These calculated values have been blurred a little, so none is exact

{"formula": "diamond-cubic Ge", "sg": "Fd3̄m", "case": "Moᵢ diffusion, singly positive, unpaired electrons: 1", "xc": "approximate r2SCAN", "remark": "The search reached its limit of time before it had tried every likely hop, so a lower path is likelier than usual; The program warned of excitonic_instability at the lowest form or on the highest hop, so an electronic state may not be the lowest; If the spin changes on the way, to 3 unpaired electrons, the barrier in r2SCAN could be as low as 0.68 eV; If the spin changes on the way, to 5 unpaired electrons, the barrier in r2SCAN in the smaller cell could be as low as 0.83 eV", "ΔEm for 3D migration [eV]": 0.96}
{"formula": "2H-WS₂", "sg": "P6₃/mmc", "case": "oxygen–chlorine complex (O_S–Cl_S)", "xc": "approximate HSE06", "complex binding energy for Cl_S⁰ + O_S⁰ ⇌ (Cl_S–O_S)⁰ (energy released on pairing) [eV]": 0.04}
{"formula": "MgO", "sg": "Fm3̄m", "case": "gallium–boron complex (Ga_Mg–B_Mg)", "xc": "approximate HSE06", "(+2/0) defect level above the top of the valence band [eV]": 5.07}
{"formula": "4H-SiC", "case": "oxygen–phosphorus complex (Oᵢ–P_C)", "xc": "approximate HSE06", "remark": "P_C–O_i(+1) is lower with its parts further apart", "(+1/−1) defect level above the top of the valence band [eV]": 1.85}
{"formula": "bulk 2H-WSe₂", "sg": "P6₃/mmc", "case": "Pᵢ diffusion, singly positive", "xc": "approximate HSE06", "remark": "r2SCAN's barrier changed by +0.12 eV from the smaller supercell to the larger, so it may not be converged in the cell's size; At the lowest form or the saddle a carrier is only weakly bound, and spreads over much of the supercell", "migration barrier in the (0 0 1) plane [eV]": 1.08}
{"formula": "wurtzite GaN", "case": "vacancy–scandium complex (V_N–Sc_Ga)", "xc": "approximate HSE06", "(+3/+2) defect level above the top of the valence band [eV]": 0.62}
{"formula": "zinc-blende BN", "sg": "F4̄3m", "case": "Coᵢ diffusion, net charge 0, unpaired electrons: 1", "xc": "approximate r2SCAN", "ΔEm for 3D migration [eV]": 0.69}
{"formula": "HfZrO4", "sg": "Pc", "case": "F on O's site next to La on Hf's site, an ordered alloy", "xc": "approximate HSE06", "complex binding energy for neutral pair from neutral constituents (energy released on pairing) [eV]": 4.78}
{"formula": "CuAu-I ordered GaInAs₂", "sg": "P4̄m2", "case": "silicon–beryllium complex (Si_Ga–Be_Ga), ordered alloy structure", "xc": "approximate HSE06", "remark": "Be_Ga–Si_Ga(0) can rearrange into a lower defect", "complex binding energy for EF = Ev + Eg/2 (energy released on pairing) [eV]": 0.13}
{"formula": "rock-salt TiC", "sg": "Fm3̄m", "case": "Bᵢ diffusion", "xc": "approximate r2SCAN", "ΔEm for 3D migration [eV]": 1.84}
{"formula": "zinc-blende SiGe", "case": "tin–carbon complex (Sn_Ge–C_Si), ordered alloy structure", "xc": "approximate HSE06", "remark": "C_Si–Sn_Ge(0) can rearrange into a lower defect; C_Si(0) can rearrange into a lower defect; Sn_Ge(0) can rearrange into a lower defect", "complex binding energy for n-type limit, EF = Ec (energy released on pairing) [eV]": 0.42}
{"formula": "monoclinic HfO₂", "sg": "P2₁/c", "case": "silicon–silicon complex (Si_Hf–Si_Hf)", "xc": "approximate HSE06", "(+1/0) defect level above the top of the valence band [eV]": 1.14}
{"formula": "orthorhombic Si₂N₂O", "sg": "Cmc2₁", "case": "Pᵢ diffusion, singly negative", "xc": "approximate r2SCAN", "migration barrier along [0 0 1] [eV]": 1.38}
{"formula": "wurtzite ZnO", "sg": "P63mc", "case": "Ag on Zn's site next to Sn on Zn's site", "xc": "approximate HSE06", "(+2/+1) defect level above the top of the valence band [eV]": 0.22}
{"formula": "hexagonal La2O3", "sg": "P-3m1", "case": "Al on La's site next to a vacancy of La", "xc": "approximate HSE06", "remark": "the host may rearrange around Al_La–v_La(0); Al_La–v_La can rearrange into a lower defect; the host may rearrange around v_La(0)", "complex binding energy for neutral pair from neutral constituents (energy released on pairing) [eV]": 0.57}
{"formula": "beta-Ga₂O₃", "sg": "C2/m", "case": "germanium–germanium complex (Ge_Ga–Ge_Ga)", "xc": "approximate HSE06", "complex binding energy for Ge_Ga⁺¹ + Ge_Ga⁺¹ ⇌ (Ge_Ga–Ge_Ga)⁺² (energy released on pairing) [eV]": -0.42}
{"formula": "zinc-blende GaP", "sg": "F4̄3m", "case": "diffusion of gallium-site scandium via gallium vacancies, triply negative", "xc": "approximate r2SCAN", "ΔEm for 3D migration [eV]": 2.08}
{"formula": "wurtzite AlN", "sg": "P6₃mc", "case": "hydrogen–carbon complex (Hᵢ–C_N)", "xc": "approximate HSE06", "complex binding energy for neutral pair from neutral constituents (energy released on pairing) [eV]": 4.62}
{"formula": "α-quartz SiO₂", "sg": "P3₂21", "case": "vacancy–arsenic complex (V_O–As_Si)", "xc": "approximate HSE06", "complex binding energy for As_Si⁻¹ + V_O⁰ ⇌ (As_Si–V_O)⁻¹ (energy released on pairing) [eV]": 1.55}
{"formula": "zinc-blende ZnSe", "sg": "F-43m", "case": "Al on Zn's site next to interstitial H", "xc": "approximate HSE06", "complex binding energy for Al_Zn⁺¹ + Hᵢ⁺¹ ⇌ (Al_Zn–Hᵢ)⁺² (energy released on pairing) [eV]": -0.28}
{"formula": "θ-Al₂O₃", "sg": "C2/m", "case": "Inᵢ diffusion, triply positive", "xc": "approximate r2SCAN", "remark": "The r2SCAN search in the smaller supercell gave a path whose top lies 0.5 eV above this path's highest saddle in that same cell; In r2SCAN a form with the displaced host atom further from the guest, or the host further rearranged, lies up to 0.5 eV below the lowest compact form; The r2SCAN search in 100 sites also met a path whose top is at only about 0.8 eV", "migration barrier along [0 1 0] [eV]": 0.94}
{"formula": "BAs", "sg": "F-43m", "case": "He migration by the interstitial mechanism, zinc-blende, charge 0", "xc": "approximate HSE06", "ΔEm for 3D migration [eV]": 1}
{"formula": "diamond-cubic Si", "sg": "Fd3̄m", "case": "Nᵢ diffusion, singly negative", "xc": "approximate r2SCAN", "ΔEm for 3D migration [eV]": 0.14}
{"formula": "monoclinic ZrO₂", "sg": "P2₁/c", "case": "strontium–silicon complex (Sr_Zr–Si_Zr)", "xc": "approximate HSE06", "complex binding energy for Si_Zr⁰ + Sr_Zr⁻² ⇌ (Si_Zr–Sr_Zr)⁻² (energy released on pairing) [eV]": 0.67}